Task: estimate the ML-DFT-r2SCAN result for a dilute Ge dopant in fcc Au.
Answer: heat of solution from its element 0.65 eV

Q: What does ML-r2SCAN+rVV10 with HSE06 band edges give for Pnma PdSi(011) on Cmcm DyCl3(001) (remark: this method failed a lab check; 4f levels left out)?
A: The electron barrier is 0.66 eV.

Task: estimate the ML-r2SCAN+U result for Ag3In2V3O12 (space group C2221).
Answer: mean electron effective mass 3.0 electron masses

Q: What does ML-r2SCAN with HSE06 band edges give for Si on Li's site in Li2CaSiO4 (space group I-42m) (remark: further charges may be stable)?
A: The transition level above valence band (+1/0) is 5.75 eV.